{"compound": "FrSbO3", "space_group": "R-3", "system": "N on O's site", "method": "ML-r2SCAN with HSE06 band edges", "remark": "further charges may be stable", "acceptor level (0/−) above E_v [eV]": 2.6}
{"compound": "GaAlAs2", "space_group": "R3m", "system": "Mn on Ga's site", "method": "ML-r2SCAN with HSE06 band edges", "remark": "further charges may be stable", "acceptor level (0/−) above E_v [eV]": 0.4}
{"compound": "RbPdPSe4", "space_group": "I4/mcm", "system": "Rb on P's site", "method": "ML-r2SCAN+rVV10 with HSE06 band edges", "remark": "further charges may be stable", "acceptor level (0/−) above E_v [eV]": 0.9}
{"compound": "MgAl2C2", "space_group": "P-3m1, No. 164", "system": "Ga_C", "method": "ML-HSE06", "remark": "further charges may be stable", "acceptor level (0/−) above E_v [eV]": 1.2}
{"compound": "Lu3AlO6", "space_group": "Cmc21, No. 36", "system": "V_O", "method": "ML-r2SCAN with HSE06 band edges", "remark": "further charges may be stable", "acceptor level (0/−) above E_v [eV]": 5.6}
{"compound": "Zr3N4", "space_group": "I-43d, No. 220", "system": "Si_Zr", "method": "ML-HSE06", "remark": "further charges may be stable", "acceptor level (0/−) above E_v [eV]": 1.9}
{"compound": "SrMoO4", "space_group": "P21/c", "system": "Ho on Sr's site", "method": "ML-r2SCAN with HSE06 band edges", "remark": "further charges may be stable; 4f levels left out", "acceptor level (0/−) above E_v [eV]": 5.6}
{"compound": "ordered Sr0.5Ca0.5CO3", "space_group": "Pmc21, No. 26", "system": "Li_Ca", "method": "ML-HSE06", "remark": "further charges may be stable", "acceptor level (0/−) above E_v [eV]": 0.8}
{"compound": "Ga5N3Se3", "space_group": "P6322, No. 182", "system": "C_N", "method": "ML-HSE06", "remark": "further charges may be stable", "acceptor level (0/−) above E_v [eV]": 0.4}
{"compound": "ZnWN2", "space_group": "P63/mmc, No. 194", "system": "Ni_Zn", "method": "ML-HSE06", "remark": "further charges may be stable", "acceptor level (0/−) above E_v [eV]": 0.4}
{"compound": "Sr6ZrO8", "space_group": "Fm-3m, No. 225", "system": "N_O", "method": "ML-r2SCAN with HSE06 band edges", "remark": "further charges may be stable", "acceptor level (0/−) above E_v [eV]": 2.5}
{"compound": "columbite-type MgNb2O6", "system": "H_i", "method": "ML-DD-RSH-CAM", "remark": "further charges may be stable", "acceptor level (0/−) above E_v [eV]": 5.5}
{"compound": "AgGaSe2", "space_group": "I-42d, No. 122", "system": "Zn_Ga", "method": "ML-HSE06", "remark": "further charges may be stable", "acceptor level (0/−) above E_v [eV]": 0.0}
{"compound": "YTi2HSe5", "space_group": "P2221", "system": "In on Ti's site", "method": "ML-DD-RSH-CAM", "remark": "further charges may be stable", "acceptor level (0/−) above E_v [eV]": 0.3}
{"compound": "Ag2Al2SeS3", "space_group": "C2", "system": "N on S's site", "method": "ML-r2SCAN with HSE06 band edges", "remark": "further charges may be stable", "acceptor level (0/−) above E_v [eV]": 0.7}
{"compound": "Zn2TeSe", "space_group": "P3m1", "system": "Li on Zn's site", "method": "ML-r2SCAN+rVV10 with HSE06 band edges", "remark": "further charges may be stable", "acceptor level (0/−) above E_v [eV]": 0.1}
{"compound": "BeSiAsP", "space_group": "Cc", "system": "C on As's site", "method": "ML-HSE06", "remark": "further charges may be stable", "acceptor level (0/−) above E_v [eV]": 0.0}
{"compound": "CuScO2", "space_group": "P63/mmc, No. 194", "system": "F_O", "method": "ML-r2SCAN with HSE06 band edges", "remark": "further charges may be stable", "acceptor level (0/−) above E_v [eV]": 2.8}
{"compound": "Ba3Ca2Si2N6", "space_group": "C2/c, No. 15", "system": "Li_Ca", "method": "ML-r2SCAN with HSE06 band edges", "remark": "further charges may be stable", "acceptor level (0/−) above E_v [eV]": 0.5}
{"compound": "Ba3Ga4O9", "space_group": "P-1", "system": "Na on Ba's site", "method": "ML-HSE06", "remark": "further charges may be stable", "acceptor level (0/−) above E_v [eV]": 0.8}
{"compound": "gamma-TaON", "system": "Ti_Ta", "method": "ML-r2SCAN with HSE06 band edges", "remark": "further charges may be stable", "acceptor level (0/−) above E_v [eV]": 0.5}
{"compound": "Cu2ZnGeSe2S2", "space_group": "Pmn21, No. 31", "system": "Al_Ge", "method": "ML-HSE06", "remark": "further charges may be stable", "acceptor level (0/−) above E_v [eV]": 0.1}
{"compound": "ordered In0.5Al0.5As", "space_group": "I-42d, No. 122", "system": "Mn_In", "method": "ML-DD-RSH-CAM", "remark": "further charges may be stable", "acceptor level (0/−) above E_v [eV]": 0.2}